Q: What does ML-r2SCAN+rVV10 with HSE06 band edges give for the 4H-type SiC(10−10)–Ti(0001) interface?
A: The electron barrier is 1.4 eV.

Q: What does ML-r²SCAN give for Sr2BPt8C (0001) (P-3, trigonal)?
A: The surface energy is 1.2 J/m2.

Task: estimate the ML-r²SCAN result for TiZn8Cu14SnPt7 (P63/mmc).
Answer: predicted band gap 0.0 eV

Task: estimate the ML-r²SCAN result for CeLi2Rb2O4 (C2/m, monoclinic) (remark: without LO-TO splitting).
Answer: top optical phonon 614 cm-1

Task: estimate the ML-RPBE result for Pt6Ir3Ga2Mg5Li (001) (I4mm, tetragonal).
Answer: adsorption energy of OOH by RPBE 3.4 eV

Task: estimate the ML-r²SCAN result for Ti2TaSi2Ge4 (P1, triclinic).
Answer: shear modulus 110 GPa

Task: estimate the ML-r²SCAN result for AlCuGeTe4 (I-4, tetragonal) (temperature: 300).
Answer: mean lattice thermal conductivity with one isotope of each element at 300 K by the Boltzmann equation in r2SCAN 5 W/(m K)

Task: estimate the ML-r2SCAN+rVV10 result for the Na2O(110)–Co(0001) interface (remark: this method failed a lab check).
Answer: work of separation 1.2 J/m²

Task: estimate the ML-HSE result for LaTl3O4Se2 (C2/m).
Answer: energy of formation -1.3 eV/atom

Q: What does ML-r²SCAN give for melt-quenched amorphous Mo44B38Ti11Ni7 (remark: a learned potential made the glass)?
A: The density is 7.9 g/cm³.

Q: What does ML-r2SCAN+rVV10 give for IrP2O5 (C2/m, monoclinic)?
A: The predicted band gap is 0.8 eV.

Q: What does ML-r2SCAN with hybrid band edges give for a-Si0.9Al0.1O0.43N1.01 deposited on Si (remark: a learned potential made the glass; this method failed a lab check)?
A: The electron barrier is 2.0 eV.

Q: What does ML-r²SCAN give for Ga3Zn6TiTaSi3 (Cm, monoclinic)?
A: The bulk modulus is 105 GPa.

Q: What does ML-r2SCAN+U+rVV10 give for CoS2O8 (C2/m, monoclinic)?
A: The bulk modulus is 23 GPa.

Task: estimate the ML model of the study of adsorption in HSE06 (starting from r2SCAN's structures) result for the (0001) surface of FeHfTe2 (P3m1).
Answer: adsorption energy of N by HSE06 1.3 eV

Task: estimate the ML-r²SCAN result for amorphous Ni50B42Hf8 oxide (remark: a learned potential made the glass).
Answer: static dielectric constant 9

Q: What does ML-r2SCAN with HSE06 band edges give for sulfur-site phosphorus (P_S) in Hg2CdGe3S9 (P21/c, monoclinic) (under the most favorable growth conditions for the defect) (remark: further charges may be stable)?
A: The formation energy with Fermi level in mid gap is 1.3 eV.

Task: estimate the ML-r²SCAN result for TaY2BiO8 (Cmmm, orthorhombic).
Answer: mean electron mass 0.5 m_e

Q: What does ML-r2SCAN+rVV10 with HSE06 band edges give for a trigonal Si3N4(10-10)/BeSe(110) junction, coincidence cell 2?
A: The valence offset (film less substrate) is -1.1 eV.

Task: estimate the ML-HSE result for FeCaOS (001) (Cmc21, orthorhombic) (from the bulk band edges).
Answer: ionization energy 4.9 eV

Q: What does ML-HSE give for Hg2ZnB3F15 (0001) (P-31m, trigonal) (from the bulk band edges)?
A: The ionization energy is 10.7 eV.

Task: estimate the ML-HSE06 + SOC result for the junction between Si0.15625Ge0.75Sn0.09375 and AlAs1−xPx (x = 0.6875) on a (001) GaAs substrate (remark: this method failed a lab check).
Answer: electron barrier from the first layer into the second -0.3 eV

Task: estimate the ML-r²SCAN result for PtNi3Te8 (C2/m, monoclinic).
Answer: phonon-limited resistivity at 300 K 28 μΩ cm

Task: estimate the ML-HSE06 + SOC result for the junction between In0.5Al0.3125Ga0.1875As and In0.0625Al0.9375As0.9375Sb0.0625 on a (110) InP substrate (remark: this method failed a lab check).
Answer: electron barrier from the first layer into the second 0.5 eV

Q: What does ML-r2SCAN with HSE06 band edges give for In on Na's site in Cs2NaInF6 (Fm-3m) (remark: further charges may be stable)?
A: The transition level above valence band (+1/0) is 5.6 eV.

Q: What does ML-r²SCAN give for Nb2BaO6 (Cm, monoclinic) (temp. 300 K)?
A: The isotopically pure lattice thermal conductivity is 2.5 W/(m K).

Q: What does ML-r²SCAN give for BaBi on top of a-Al2O3 (remark: a learned potential made the glass)?
A: The unrelaxed work of separation is 1.4 J/m².

Task: estimate the ML-r2SCAN+rVV10 result for the CuAu3(100)/InSb(110) interface (remark: this method failed a lab check).
Answer: work of separation 1.6 J/m²

Q: What does ML-r²SCAN give for HfFe2SiC (Cmcm)?
A: The plasma frequency is 2.1 eV.

Q: What does ML-r2SCAN with HSE06's shift give for glassy Se89Zn7Ge4 (remark: a learned potential made the glass; this method failed a lab check)?
A: The predicted Tauc gap is 1.4 eV.

Q: What does ML-r2SCAN+rVV10 with HSE06 band edges give for aluminum-site lanthanum (La_Al) in Al2InSb3 (Cc, monoclinic) (under the most favorable growth conditions for the defect) (remark: further charges may be stable)?
A: The formation energy with Fermi level in mid gap is 2.3 eV.

Task: estimate the ML-r2SCANh result for BiLaO4 (P21/c, monoclinic).
Answer: static permittivity 18